Approximate values from a learned model for known or invented materials:

When the (101) facet of tetragonal AgCa2ScTe4 [I-42m, #121] (from the bulk band edges) is calculated with ML-HSE06, the IP is 5.74 eV.

We ran ML-r2SCAN+rVV10 on BaIn2Sb2 [P63/mmc] and found that its shear modulus is 23.9 GPa.

When the (0001) facet of trigonal Ba3In4Ge6 [P-3m1, #164] is calculated with ML-r2SCAN, the E_surf is 0.53 J/m2.

We ran ML-r2SCAN+rVV10 with HSE06 band edges on Rh(001) on Sn-terminated CaSnO3(010) and found that its barrier height Φ_Bn is 1.72 eV.

When cubic SrCu3Ni4O12 [Im-3, #204] is calculated with ML-r2SCAN+U, the shear modulus is 97 GPa.

We ran ML-r2SCAN on the (33-1) facet of monoclinic TiSn2GeO6 [Cc, #9] and found that its E_surf is 0.62 J/m2.

We ran ML-r2SCAN with hybrid band edges on the La0.5Sr0.5O1.5Lu0.17/4H-SiC insulator-semiconductor interface (remark: a learned potential made the glass; this method failed a lab check) and found that its conduction-band offset ΔE_c (insulator relative to the semiconductor) is -0.31 eV.

We ran ML-r2SCAN+rVV10 on monolayer BiOI on ZrSiSe and found that its work of separation without relaxation is 0.24 J/m2.

When the (001) facet of tetragonal Ba3Ru2O7 [I4/mmm, #139] is calculated with ML-RPBE, the ΔE_ads(OH) at the RPBE level is 0.65 eV.

When a neutral vacancy on the nickel sublattice (V_Ni) in orthorhombic Ni7C3 [Pnma, #62] (Ni-rich chemical potentials) is calculated with ML-r2SCAN, the defect formation energy is 0.99 eV.

When orthorhombic Gd3Ho3As2O6 [Cmcm, #63] is calculated with ML-r2SCAN, the optical dielectric constant is 7.29.

We ran ML-HSE06 on a niobium self-interstitial (Nb_i) in orthorhombic BaNb2O6 [Pbcn, #60] (remark: further charges may be stable) and found that its E(−1/0) - E_VBM is 4.34 eV.

We ran ML-r2SCAN on La in Co at 550 K and found that its GB segregation free energy is -1.98 eV.

When amorphous Si95Al5 oxynitride with 32% N is calculated with ML-r2SCAN with HSE06's shift (remark: a learned potential made the glass; this method failed a lab check), the predicted band gap energy by the Tauc method is 5.52 eV.

When the (221) facet of monoclinic NaAsO2(OH)2 [C2, #5] is calculated with ML-r2SCAN+rVV10, the E_surf is 0.50 J/m2.

When monoclinic Y6TiV2O16 [C2, #5] is calculated with ML-r2SCAN, the hole effective mass m_p* is 4.5 m_0.

We ran ML-r2SCAN on tetragonal Ni5Ir [P4/mmm, #123] and found that its shear modulus is 112 GPa.

When the (010) facet of monoclinic In5Sn2As5 [C2/m, #12] is calculated with ML-RPBE, the E_vac − E_F is 4.13 eV.

We ran ML-r2SCAN+rVV10 with HSE06 band edges on 1L ZrS3 contacted by Pt3Sn(111) (remark: this method failed a lab check) and found that its barrier height Φ_Bn is 0.22 eV.

We ran ML-r2SCAN+rVV10 on the (001) facet of orthorhombic LuTi3Te8P12 [P21212, #18] and found that its E_surf is 0.21 J/m2.

When cubic FrPaSe3 [Pm-3m, #221] is calculated with ML-HSE06, the predicted bandgap energy is 1.52 eV.

We ran ML-r2SCAN on the (0001) facet of rhombohedral Mn3Rh4Mg [R-3m, #166] and found that its E_vac − E_F is 4.05 eV.

We ran ML-r2SCAN on a neutral O vacancy in CaMnSnO4 [Pnma] (O-rich) and found that its defect formation energy is 3.54 eV.

We ran ML-r2SCAN on monoclinic RbLi3WO5 [C2/m, #12] and found that its hole effective mass m_p* is 4.5 m_0.